Predictions of a model fitted to DFT:

ML-r²SCAN+rVV10 gives tetragonal CaSb2Zn (I4/mmm) an E of 69 GPa. ML-DFT (r2SCAN) gives monoclinic FNbO9P2Sr2 (P2_1) a maximum harvesting FOM (e31,f)²/(ε_0ε_r) of 0.15 GPa. ML-DFT (r2SCAN) predicts that Y2Pd3PtGe4 (P-4m2) has a cohesive energy of the solid of 5.03 eV/atom. ML-DFT (r2SCAN) gives hexagonal SnTa3Y12 (P6_3/mmc) an interband ε2 at 2 eV of 20.0. ML-DFT (r2SCAN) predicts that tetragonal As2BaRuZn (I-4m2) has an interband ε2 at 3 eV of 8.5. ML-hybrid DFT (HSE06) gives monoclinic Ag3Ba2O6Ta (C2/m) an estimated direct gap Eg,dir with spin-orbit coupling included of 3.29 eV. ML-DFT (r2SCAN) gives triclinic As4Ba3Mo2 (P-1) an interband ε2 at 1.5 eV of 8.8. ML-DFT (r2SCAN) predicts that Co4Pd3CS4 (P21) has a magnetization of 0.005 T. ML-DFT (r2SCAN) gives monoclinic Ge4Na4Rh3Ru (Pm) a magnetic moment of 0.000 μB per atom. ML-DFT (r2SCAN) predicts that monoclinic AgGa4Ge4Ni30Zn (Cm) has a magnetization of 0.180 T. ML-DFT (r2SCAN) gives orthorhombic BLi2RbS3 (Pnma) a Debye temperature from the mean lattice vibrational frequency of 563 K. ML-DFT (r2SCAN) predicts that orthorhombic F2O4RbSSb (Pna2_1) has an average LO phonon energy of 37.5 meV.